Estimated by a model fitted to DFT

Formula	Symmetry	Case	Functional	Remark	Result
wurtzite BeO	-	complex of a silicon atom occupying a beryllium site and a titanium atom occupying a beryllium site	ML-estimated HSE06	-	energy gain upon Si_Be(+2) + Ti_Be(+1) → Si_Be–Ti_Be(+3) -1.42 eV
zinc-blende GaAs	F-43m	Fe on Ga's site next to Nb on Ga's site	estimated HSE06	shallow levels aren't counted	+1/0 thermodynamic level below the CBM 0.73 eV
zinc-blende ZnS	-	extra Cr atom between lattice sites directly beside the Mo_Zn substitutional defect	ML-estimated HSE06	-	association energy for Mo_Zn(-1) + Cr_i(0) → Mo_Zn–Cr_i(-1) 0.92 eV
bulk 2H-WS2	-	Ge on the W sublattice next to one Se atom in place of a host S atom	ML-predicted HSE06	-	binding energy (attraction positive) for Ge_W(-2) + Se_S(0) → Ge_W–Se_S(-2) -0.06 eV
rutile (TiO2)	-	Al_Ti-Na_i complex	ML-HSE06	-	binding energy associated with Al_Ti(0) + Na_i(+1) → Al_Ti–Na_i(+1) 0.19 eV
alpha-SnO	P4/nmm	1NN complex of one Be atom in place of a host Sn atom with an extra Co atom between lattice sites	surrogate HSE06	-	energy lowering upon pairing, Be_Sn(0) + Co_i(+1) → Be_Sn–Co_i(+1) 1.13 eV
low quartz (SiO2)	-	Ca_Si substitution paired with a vacant O site	surrogate HSE06	shallow levels aren't counted	transition level below conduction band (-1/-2) 2.49 eV
Ga2O3	-	Fe(i) with charge +1, β-phase	estimated r2SCAN	-	energy barrier for diffusion (excluding formation) 0.14 eV
bixbyite In2O3	-	W on the In site paired with a W_In substitution	ML-predicted HSE06	shallow levels aren't counted	+6/+5 thermodynamic level (from VBM) 1.84 eV
monoclinic ZrO2	-	Hf_Zr-Cl_i pair	estimated HSE06	-	E_B (neutral) 0.03 eV
TiC	Fm-3m	K_Ti–V_Ti complex, rock-salt	ML-predicted r2SCAN	-	diffusion barrier 4.56 eV
GaSb	F-43m	B migration by the vacancy mechanism, zinc-blende, on Ga's site, paired with a vacancy of Ga, charge +1	estimated r2SCAN	-	activation energy for migration 1.98 eV
Hf0.5Zr0.5O2 in hafnia's polar orthorhombic form, with Hf and Zr in alternate (001) planes	-	interstitial Li beside Sb on the Zr site	estimated HSE06	-	complex binding energy, Sb_Zr(-1) + Li_i(0) → Sb_Zr–Li_i(-1) 0.54 eV
GeO2	P42/mnm	migration of interstitial platinum, rutile, charge 0	estimated HSE06	-	energy barrier for diffusion (excluding formation) 0.69 eV
cubic Y2O3	-	nearest-neighbour pair of an interstitial H atom and S occupying one O site	ML-predicted HSE06	-	binding energy (positive if they attract) (Fermi level at the conduction band's bottom) 0.1 eV
sinoite (Si2N2O)	-	O_N-Co_i pair	ML-HSE06	shallow levels aren't counted	energy of the +3/+2 transition above the valence band top 0.17 eV
C-type Sc2O3	-	Ti on Sc's site next to interstitial Cu	ML-HSE06	shallow levels aren't counted	thermodynamic +1/0 level above the valence band 4.43 eV
wurtzite AlN	-	O on N's site next to P on Al's site	estimated HSE06	-	fixed-charge binding energy (q = +3) -1.74 eV
Al2O3	C2/m	I migration by the vacancy mechanism, θ-phase, on O's site, paired with a vacancy of O, charge +1	ML-predicted HSE06	-	migration barrier 4.23 eV
silicon	-	extra Ni atom between lattice sites adjacent to the Cu_i defect	surrogate HSE06	shallow levels aren't counted	charge transition level (+1/0) below the conduction band minimum 0.17 eV
BN	-	Al_int [-1], hexagonal	estimated r2SCAN	-	migration energy 0.35 eV
tetragonal rutile SnO2	-	La on Sn's site next to interstitial H	ML-estimated HSE06	-	pair binding energy at total charge +1 0.53 eV
SiC	P63mc	migration of interstitial Co, 4H, charge 0	ML-estimated r2SCAN	-	energy barrier for diffusion (excluding formation) 1.58 eV
AlAs	F-43m	0 state of Pd_i, zinc-blende	surrogate r2SCAN	-	energy barrier for diffusion (excluding formation) 0.41 eV
wurtzite GaN	P63mc	Cu_i interstitial beside Sc replacing a Ga atom	ML-HSE06	-	binding energy (positive if they attract) (Fermi level at the conduction band's bottom) 0.45 eV
C	-	Ru interstitial in the +1 charge state, diamond-cubic	estimated HSE06	-	energy barrier for diffusion (excluding formation) 2.1 eV
monoclinic HfO2	-	extra, interstitial cobalt atom next to interstitial hydrogen	surrogate HSE06	-	binding energy of the +2 complex -0.01 eV
molybdenite (MoS2)	P63/mmc	nearest-neighbour pair of an interstitial Cl atom and Sr substituting for Mo	surrogate HSE06	-	fixed-charge binding energy for Sr_Mo(-2) + Cl_i(+1) → Sr_Mo–Cl_i(-1) 1.43 eV
hexagonal La2O3	-	Ga on La's site next to O on La's site	ML-estimated HSE06	-	fixed-charge binding energy (q = -5) 0.63 eV
wurtzite ZnO	P63mc	C_i-Cu_i complex	ML-HSE06	shallow levels aren't counted	transition level for +3/+2 relative to the VBM 0.49 eV
tetragonal SrTiO3	-	Al on Sr's site next to Mg on Ti's site	ML-estimated HSE06	shallow levels aren't counted	thermodynamic +1/-1 level above the valence band 0.82 eV
hafnon (HfSiO4)	-	As on O's site next to interstitial Si	surrogate HSE06	shallow levels aren't counted	position of the +7/+5 level above the VBM 0.59 eV